Machine-learning estimates, not calculations

With ML-estimated HSE06, we obtain for Al on Hf's site next to interstitial Cu in monoclinic HfO2 a binding energy for all-neutral constituents of 5.22 eV.
Calculations on O on N's site next to O on N's site in w-AlN with ML-estimated HSE06 yield a binding energy of the complex formed via O_N(-1) + O_N(-1) → O_N–O_N(-2) of 0.33 eV.
With ML-predicted HSE06, we obtain for Nb on Ga's site next to Sr on Ga's site in wurtzite GaN a binding energy of the +1 complex of 1.23 eV.
Calculations on the nearest-neighbour configuration of the O monovacancy and one Ba atom in place of a host Ga atom in β-Ga2O3 with ML-HSE06 yield a binding energy of the neutral pair of 2.64 eV.